Estimated by a model fitted to DFT

Compound & System & Theory & Remark & Transition level for +2/-2 relative to the VBM [eV] \\
\hline
hexagonal La2O3 & C_La-Hf_La pair & ML-HSE06 & shallow levels aren't counted & 3.95 \\